Surrogate-model predictions for known or invented materials.

Calculations on AuK₄O₈Tl₃ [R3̄m] with ML-DFT-r2SCAN yield an electron effective mass m* of 0.47 m_0.
With ML-r2SCAN+D3, we obtain for KNbTe₂ [R3̄m] a shear modulus of elasticity of 23.4 GPa.
Calculations on VRuIr6 [P4332] with ML-DFT-r2SCAN yield a plasma energy ħω_p of 5.27 eV.
With ML-r2SCAN with HSE06's shift, we obtain for amorphous Hf64N12Lu12Al12 oxide (remark: a learned potential made the glass; this method failed a lab check) an estimated optical band gap E_g from the Tauc plot of 4.65 eV.
With ML-DFT-r2SCAN, we obtain for the (11-20) surface of CaAl2SnRh2Au2 [R-3m] a workfunction of 4.26 eV.
Calculations on the CaZn₂P₂(0001) [P3̄m1]/CdSe(101̄0) [P6₃mc] heterojunction with ML-r2SCAN+rVV10 with HSE06 band edges yield a VBO (CaZn₂P₂ relative to CdSe) of 0.82 eV.
Calculations on amorphous Ni₁₆Ge₁₃As₃₃Te₃₈ with ML-r2SCAN+rVV10 (remark: a learned potential made the glass) yield an E_form of -0.01 eV atom⁻¹.
With ML-DD-RSH-CAM, we obtain for F replacing Se (F_Se) in MoSSe [P6̄m2] (remark: further charges may be stable) a (+1/0) defect level above the top of the valence band of 0.66 eV.
Calculations on the (012) surface plane of AlBO₄Zn [Fddd] with ML-r2SCAN+rVV10 yield an ionization potential (IP) of 6.61 eV.
With ML-r2SCAN and r2SCAN+rVV10, we obtain for RbS₂Y [R3̄m] a static relative permittivity of 10.7.
With ML-r2SCAN+U, we obtain for the (11-20) surface of ScMo3O7(OLi) [P63mc] an ionization potential (IP) of 5.44 eV.
Calculations on amorphous (ZrO₂)₀.₇₀₂(Nb₂O₅)₀.₁₁₃(Bi₂O₃)₀.₀₇₇(SnO₂)₀.₁₀₇ with ML-r2SCAN+rVV10 (remark: a learned potential made the glass) yield an E_form of -3.09 eV atom⁻¹.
Calculations on double-layer CrPS₄ with ML-r2SCAN+rVV10 (remark: this method failed a lab check) yield a work of separation of 0.254 J/m².
With ML-DFT-r2SCAN, we obtain for the crystalline FeZn–a-HfSiO₄ interface (remark: a learned potential made the glass) an unrelaxed work of adhesion of 0.69 J/m².
With ML-RPBE, we obtain for the (210) surface plane of AlNd₂Rh₂ [Fdd2] a N adsorption energy (RPBE) of -0.95 eV.
With ML-DFT-r2SCAN, we obtain for Ge₉Hf₁₀LaMg₂ [P4/mmm] (remark: without LO-TO splitting) a top zone-centre optical mode of 285 1/cm.
Calculations on the (111) surface plane of Cu₂Sb₂Sc [P4/nmm] with ML-r2SCAN+rVV10 yield a workfunction of 4.36 eV.
With ML-r2SCAN+rVV10 with HSE06 band edges, we obtain for the Ag₂O₃(010) [Fdd2]/BaSnO₃(110) [Pm3̄m] heterojunction a VBO (Ag₂O₃ relative to BaSnO₃) of 0.30 eV.
With ML-r2SCAN+rVV10, we obtain for NaHfS4H4 [P-1] a hole effective mass m_h* of 2.02 m_0.
Calculations on AlCl₃ [Pm3̄m] with ML-DFT-r2SCAN yield a static relative permittivity of 6.8.
Calculations on Ag₄Li₁₀Sc₃Sr₃ [Cmmm] with ML-r2SCAN+rVV10 yield a shear modulus of elasticity of 9.9 GPa.
With ML-r2SCAN and HSE06, we obtain for As₂MgO₁₆S₄ [P1̄] a static relative permittivity of 7.5.
Calculations on the interface between ErAu₂ and Ge(111) with ML-DFT-r2SCAN yield an interface energy per unit area of 0.51 J/m².
Calculations on MgAu(110) [Pm3̄m]/SnO₂(110) [P4₂/mnm] with ML-r2SCAN+rVV10 (remark: this method failed a lab check) yield a work of separation of 1.87 J/m².
Calculations on Ag₇F₁₂Pb [Cm] with ML-DFT-r2SCAN yield a formation enthalpy of -1.42 eV atom⁻¹.
With ML-DFT-r2SCAN, we obtain for the Ni impurity in Mo at T = 400 K a grain boundary segregation free energy of -1.24 eV.
With ML-DFT-PBEsol, we obtain for ZrTa2Ir3 [C2/m] a formation enthalpy of -0.64 eV atom⁻¹.
Calculations on the interface between Ni₅Ga₃ and Si(100), with B segregation with ML-DFT-r2SCAN yield an interface energy per unit area of 0.54 J/m².
With ML-r2SCAN+rVV10 with HSE06 band edges, we obtain for the Cu₂SiS₃(010) [Cc]/SiO₂(101) [P4₁2₁2] heterojunction a VBO (Cu₂SiS₃ relative to SiO₂) of 3.66 eV.
Calculations on Zn on O's site in Ba10Li3Nb7O29 [P-3] with ML-r2SCAN with HSE06 band edges (remark: further charges may be stable) yield a (0/-1) defect level above the top of the valence band of 3.85 eV.
Calculations on amorphous Si86Y14 oxynitride with 6% N with ML-DFT-r2SCAN (remark: a learned potential made the glass) yield an E_form of -2.88 eV atom⁻¹.
Calculations on Li₅Mg₃Mo₅N₂₀Sr₂Y₅ [P1] with ML-DFT-PBEsol yield a shear modulus of elasticity of 54 GPa.